Throughout this document, values are a machine-learned model's estimates of what the named functional would produce, not calculations or measurements. Some random noise has been added.

The ML-estimated HSE06 data give the neutral binding energy (referenced to the two isolated neutral defects, positive if pairing is favoured) for Y on the Si sublattice directly beside a single Co interstitial in SiGe, ordered as zinc blende (the real alloy is random) as 2.0 eV.
Going by ML-estimated HSE06, the stepwise interstitial binding energy for one W atom in an interstitial position attached to the Zn2V cluster in silicon (remark: all defects neutral) should be 2.59 eV.
Q: What is the ML-estimated HSE06 defect-pair binding energy (all species neutral, positive for attraction) for the Mo-on-Ge substitution and an interstitial Mn atom on neighbouring sites in germanium? A: 2.28 eV.
For a pair of adjacent defects in silicon comprising Ni occupying one Si site and an extra Ni atom between lattice sites, ML-estimated HSE06 gives the association energy (energy released on pairing, with all species neutral) as about 1.2 eV.
If you need the pair binding energy for one In atom in place of a host Ge atom immediately neighbouring Cr at a site normally held by Ge in SiGe (remark: all defects neutral), ML-estimated HSE06 gives 0.5 eV.
Note that the ML-estimated HSE06 interstitial trapping energy (energy before capture minus energy after, neutral charge states throughout) for silicon containing the Ti_i defect attached to a vacancy whose nearest neighbours include four Te is 0.10 eV.
System: the defect in silicon made by adding a single S interstitial to the dopant-decorated vacancy ZnV; functional: ML-estimated HSE06; trap binding energy (last interstitial only, all species neutral, positive if trapped): 5.7 eV.
In the ML-estimated HSE06 description of a pair of adjacent defects in SiGe comprising B occupying one Ge site and a single Y atom replacing Ge (remark: all defects neutral), the defect-pair binding energy is 0.4 eV.
The ML-estimated HSE06 result for the binding energy of the nearest-neighbour configuration of the Sr-on-Ge substitution and Fe substituting for Si in SiGe (F-43m) (remark: all defects neutral) is 1.71 eV.
The ML-estimated HSE06 functional places the pair binding strength (energy by which the neutral pair lies below its separate neutral constituents) for the La-on-Si substitution and one Li atom in an interstitial position in adjacent positions in the Si lattice at 1.9 eV.
Our ML-estimated HSE06 estimate of the pair binding energy (energy of the isolated neutral defects minus that of the neutral pair) for a pair of adjacent defects in SiGe, ordered as zinc blende (the real alloy is random) comprising the Ag-on-Si substitution and the Pd interstitial is 1.42 eV.
The neutral complex binding energy obtained with ML-estimated HSE06 for one Cd atom in place of a host Ge atom and the N-on-Si substitution side by side in SiGe, ordered as zinc blende (the real alloy is random) is 2.0 eV.
The pair binding energy for one Re atom in place of a host Ge atom and an extra H atom between lattice sites side by side in SiGe (F-43m) (remark: all defects neutral), according to ML-estimated HSE06, is 2.3 eV.
Going by ML-estimated HSE06, the pair binding strength (energy by which the neutral pair lies below its separate neutral constituents) for Nb at a site normally held by Si with one Cu atom in place of a host Si atom as its nearest neighbour in SiGe should be 1.4 eV.
When In occupying one Ge site as a nearest neighbour of one Hf atom in an interstitial position in SiGe, ordered as zinc blende (the real alloy is random) is treated with ML-estimated HSE06, the pair stabilization energy (energy saved by combining two neutral defects into a neutral complex) is about 1.92 eV.
For a defect pair in Si with La at a site normally held by Si next to substitutional Te, ML-estimated HSE06 gives the binding energy (neutral pair relative to its separate neutral parts, positive if bound) as about 2.55 eV.
